Within ML-r2SCAN+rVV10 with HSE06 band edges, Hf (0001) on top of B-type pentoxide-structured Ta2O5 (110) is found to have a Schottky barrier Φ_n of 0.6 eV.
Within ML-r2SCAN+rVV10 with HSE06 band edges, TiN(001) on LiGaO2(100) (β-NaFeO2 structure) is found to have a Schottky barrier Φ_n of 1.1 eV.
Within ML-r2SCAN+rVV10 with HSE06 band edges, Rh (111) on top of orthorhombic perovskite-structured LaInO3 (100) is found to have a Schottky barrier Φ_n of 1.8 eV.
CoAl (110) on top of B-type pentoxide-structured Ta2O5 (111) was studied in ML-r2SCAN+rVV10 with HSE06 band edges, where its Schottky barrier Φ_n equals 0.9 eV.
Pd(111) on TiO2(101) (anatase structure) was studied in ML-r2SCAN+rVV10 with HSE06 band edges, where its Schottky barrier Φ_n equals 0.5 eV.
Pd(111) on HfO2(210) (polar orthorhombic hafnia structure) was studied in ML-r2SCAN+rVV10 with HSE06 band edges, where its Schottky barrier Φ_n equals 3.4 eV.
CuPd(110) on MgO(110) (rock salt structure) was studied in ML-r2SCAN+rVV10 with HSE06 band edges, where its Schottky barrier Φ_n equals 3.5 eV.
Within ML-r2SCAN+rVV10 with HSE06 band edges, V (110) on top of Zr-terminated orthorhombic perovskite-structured CaZrO3 (010) is found to have a Schottky barrier Φ_n of 1.5 eV.
Within ML-r2SCAN+rVV10 with HSE06 band edges, Cr (110) on top of β-YF3-structured YF3 (111) is found to have a Schottky barrier Φ_n of 3.5 eV.
Within ML-r2SCAN+rVV10 with HSE06 band edges, Au (001) on top of baryte-structured BaSO4 (001) is found to have a Schottky barrier Φ_n of 4.8 eV.
Within ML-r2SCAN+rVV10 with HSE06 band edges, CuZn(110) on Si3N4(0001) (α-silicon nitride structure) is found to have a Schottky barrier Φ_n of 4.0 eV.
Within ML-r2SCAN+rVV10 with HSE06 band edges, Tl (0001) on top of scheelite-structured LiYF4 (112) is found to have a Schottky barrier Φ_n of 3.4 eV.
Within ML-r2SCAN+rVV10 with HSE06 band edges, Mg (0001) on top of trigonal boria-structured B2O3 (01−11) is found to have a Schottky barrier Φ_n of 2.5 eV.
Within ML-r2SCAN+rVV10 with HSE06 band edges, Al (111) on top of rhombohedral trifluoride-structured AlF3 (11−20) is found to have a Schottky barrier Φ_n of 1.4 eV.
Pt3Sn (111) on top of fluorite-structured BaF2 (111) was studied in ML-r2SCAN+rVV10 with HSE06 band edges, where its Schottky barrier Φ_n equals 4.0 eV.
Within ML-r2SCAN+rVV10 with HSE06 band edges, CuAu (101) on top of orthorhombic perovskite-structured CaTiO3 (001) is found to have a Schottky barrier Φ_n of 0.5 eV.